Estimates for ideal, clean interfaces

Pnma YCuS$_2$(001) on a Fm$\bar{3}$m Cs$_2$TeBr$_6$(111) substrate by estimated r2SCAN+rVV10 → work of separation 0.3 J/m²
C2/m NbTe$_2$(10$\bar{1}$) on a Pnma Co$_2$Si(100) substrate by estimated r2SCAN+rVV10 → work of separation 2.3 J/m²
Pm-3m NbO(100) on Fm-3m Cu(110) by estimated r2SCAN+rVV10 → work of separation 3.1 J/m²
Fm$\bar{3}$m Rh(110) on a P$\bar{3}$m1 Sc$_2$C(0001) substrate by estimated r2SCAN+rVV10 → work of separation 4.3 J/m²
P6$_3$mc ZnS(0001)A on a Fm$\bar{3}$m CeO$_2$(111) substrate by estimated r2SCAN+rVV10 → work of separation 0.8 J/m²
F$\bar{4}$3m GaAs(110) on a P4/nmm PrOCl(001) substrate by estimated r2SCAN+rVV10 → work of separation 0.2 J/m²
Pm$\bar{3}$m Ni$_3$Si(100) on a Cmcm TlI(010) substrate by estimated r2SCAN+rVV10 (remark: this method failed a lab check: work of separation) → work of separation 1.3 J/m²
I4/mmm WSi$_2$(101) on a P6$_3$/mmc Mo$_2$GaC(0001) substrate by estimated r2SCAN+rVV10 → work of separation 4.8 J/m²